Learned estimates of DFT results

CrNi2Ru (Pmmn) by ML-HSE → estimated band-gap energy 0.00 eV
Li$_{6}$Al$_{2}$GaMo$_{3}$O$_{12}$ (No. 19) by ML-r²SCAN+U → estimated band-gap energy 3.34 eV
amorphous In-Te-Ag (36 at.% Te and 28 at.% Ag, balance In) by ML-r²SCAN+rVV10 (remark: a learned potential made the glass) → mass density 6.87 g/cc
Y(0001) on a CaWO$_{4}$(001) substrate by ML-r²SCAN+rVV10 with HSE06 band edges → electron injection barrier 0.88 eV
Pd$_{3}$SnH (No. 221) by ML-r²SCAN → plasma energy 5.65 eV
Mn2Co3Si (Cmmm), neutral Mn vacancy, Mn-rich by ML-r²SCAN → formation energy E$_{f}$ 2.23 eV
monolayer PtTe2 on Pt(100) by ML-r²SCAN+rVV10 → work of adhesion W$_{adh}$ for rigid separation 2.09 J/m2
Li$_{3}$Ni$_{9}$Cd$_{8}$Ga (No. 146) by ML-r²SCAN → enthalpy of formation -0.04 eV atom⁻¹
amorphous ZrO$_{2}$ with a crystalline Hf$_{3}$TiC$_{4}$ overlayer by ML-r²SCAN (remark: a learned potential made the glass) → work of adhesion W$_{ad}$ for rigid separation 2.12 J/m2
Zr$_{4}$Ga$_{15}$TcN$_{17}$O$_{6}$ (No. 2) by ML-r²SCAN → ε$_{∞}$ (r2SCAN) 6.28
La4MnZn (C2/c), neutral Mn vacancy, Mn-rich by ML-r²SCAN → formation energy E$_{f}$ 0.60 eV
Li$_{2}$GaAs$_{2}$P$_{2}$CS$_{12}$ (No. 8) by ML-r²SCAN+rVV10 (remark: without LO-TO splitting) → highest phonon wavenumber at q = 0 (without LO–TO splitting) 829 1/cm